Within ML-r2SCAN meta-GGA, Ga$_{8}$Zn (space group I4/mmm) is found to have an rms Fermi velocity ⟨v_F²⟩^(1/2) of 14.3 ×10⁵ m/s.
Within ML-r2SCAN meta-GGA, ZrTaGaNi$_{3}$ (space group R3m) is found to have an rms Fermi velocity ⟨v_F²⟩^(1/2) of 2.47 ×10⁵ m/s.
Within ML-r2SCAN meta-GGA, Zn$_{2}$Ga$_{2}$Cu$_{5}$BMo$_{2}$ (space group P-42m) is found to have an rms Fermi velocity ⟨v_F²⟩^(1/2) of 5.26 ×10⁵ m/s.
Within ML-r2SCAN meta-GGA, Sr6La2Co3Ni3 (space group P-3m1) is found to have an rms Fermi velocity ⟨v_F²⟩^(1/2) of 2.68 ×10⁵ m/s.
CaMn$_{5}$Rh$_{2}$ (space group Immm) was studied in ML-r2SCAN meta-GGA, where its rms Fermi velocity ⟨v_F²⟩^(1/2) equals 3.22 ×10⁵ m/s.
Within ML-r2SCAN meta-GGA, MgAg3B (space group Cc) is found to have an rms Fermi velocity ⟨v_F²⟩^(1/2) of 7.55 ×10⁵ m/s.
SrRh4Bi12 (space group Im-3) was studied in ML-r2SCAN+rVV10, where its rms Fermi velocity ⟨v_F²⟩^(1/2) equals 3.78 ×10⁵ m/s.
ZrTi$_{2}$Zn$_{9}$ (space group Cm) was studied in ML-r2SCAN meta-GGA, where its rms Fermi velocity ⟨v_F²⟩^(1/2) equals 3.36 ×10⁵ m/s.
Within ML-r2SCAN meta-GGA, Sc3Cu2Ge6Rh4O (space group Amm2) is found to have an rms Fermi velocity ⟨v_F²⟩^(1/2) of 3.74 ×10⁵ m/s.
CuSc2S4 (space group Fd-3m) was studied in ML-r2SCAN meta-GGA, where its rms Fermi velocity ⟨v_F²⟩^(1/2) equals 3.30 ×10⁵ m/s.
Ge$_{3}$InCN (space group P-3m1) was studied in ML-r2SCAN meta-GGA, where its rms Fermi velocity ⟨v_F²⟩^(1/2) equals 4.53 ×10⁵ m/s.
La2Rh2NiSi3 (space group P21/c) was studied in ML-r2SCAN meta-GGA, where its rms Fermi velocity ⟨v_F²⟩^(1/2) equals 3.21 ×10⁵ m/s.